Estimated by a model fitted to DFT

compound; space group; system; method; remark; result
MgO; Fm-3m; Te on O's site next to interstitial vanadium (V, which isn't a vacancy); ML-hybrid DFT (HSE06); -; pair binding energy for (Te_O-vanadium_i)^5+ from Te_O^2+ + vanadium_i^3+ (> 0 is attractive) -1.24 eV
C-type yttria; -; H_i-Mo_Y pair; ML-predicted hybrid DFT (HSE06); -; pair binding energy for neutral defects (> 0 is attractive) 2.96 eV
A-lanthana; -; Zr_La-Ba_La pair; ML-hybrid DFT (HSE06); shallow levels aren't counted; (0/-) CTL above the VBM 4.87 eV
Si (silicon); -; Cr_i-Cl_i pair; estimated hybrid DFT (HSE06); shallow levels aren't counted; (2+/+) CTL above the VBM 0.28 eV
monoclinic hafnia; -; Co_i-Lu_Hf pair; ML-hybrid DFT (HSE06); shallow levels aren't counted; (2+/+) CTL above the VBM 1.57 eV
bixbyite scandia; -; V_O-K_Sc pair; ML-estimated hybrid DFT (HSE06); -; pair binding energy for neutral defects (> 0 is attractive) 7.02 eV
GaN (gallium(III) nitride); -; W_Ga-P_N pair; ML-estimated hybrid DFT (HSE06); shallow levels aren't counted; (2+/+) CTL above the VBM 1.8 eV
zinc-blende GaAs; F-43m; Si on As's site next to interstitial Mn; estimated hybrid DFT (HSE06); -; pair binding energy for (Si_As-Mn_i)^- from Si_As^- + Mn_i^0 (> 0 is attractive) 0.19 eV
GaSb (gallium antimonide); -; V_Ga-F_Sb pair; estimated hybrid DFT (HSE06); shallow levels aren't counted; (0/-) CTL above the VBM 0.14 eV
α-aluminum oxide; R-3c; O_i-Li_i pair; ML-hybrid DFT (HSE06); -; pair binding energy for Fermi energy at the valence band edge (> 0 is attractive) -0.26 eV
beta-gallium(III) oxide; C2/m; Ga_i-Co_i pair; ML-predicted hybrid DFT (HSE06); shallow levels aren't counted; (5+/4+) CTL below the CBM 2.31 eV
rhombohedral LAO; R-3c; O_i-S_O pair; surrogate hybrid DFT (HSE06); -; pair binding energy for (S_O-O_i)^6+ from S_O^6+ + O_i^0 (> 0 is attractive) 1.69 eV